ML-r2SCAN+U predicts that DyFMnO6Se2 (P-1) has a hole effective mass mp* of 15.9 m_0.
ML-r2SCAN gives AgK5Se3 (C2/c) a hole effective mass mp* of 6.0 m_0.
ML-r2SCAN+rVV10 gives Ga3PSe3 (C2221) a hole effective mass mp* of 0.78 m_0.
ML-r2SCAN predicts that half-Heusler AsCoHf has a hole effective mass mp* of 0.99 m_0.
ML-r2SCAN+rVV10 predicts that LaIn2GaBr6 (R3) has a hole effective mass mp* of 1.83 m_0.
ML-r2SCAN gives LaLi3Rh2S6 (C2/m) a hole effective mass mp* of 1.75 m_0.
ML-r2SCAN gives Ca3O12Sc2Ti3 (Ia-3d) a hole effective mass mp* of 3.6 m_0.
ML-r2SCAN predicts that O4Y2 (C2/m) has a hole effective mass mp* of 2.34 m_0.
ML-r2SCAN+rVV10 predicts that AuIK2 (P21/m) has a hole effective mass mp* of 1.28 m_0.
ML-r2SCAN+U predicts that CuInMnO3 (R3m) has a hole effective mass mp* of 3.8 m_0.
ML-r2SCAN+rVV10 gives NH4Y(B2O4)(SO4)·H2O (P21/c) a hole effective mass mp* of 13.6 m_0.
ML-r2SCAN+rVV10 gives C6H3N2SBr (P-1) a hole effective mass mp* of 4.5 m_0.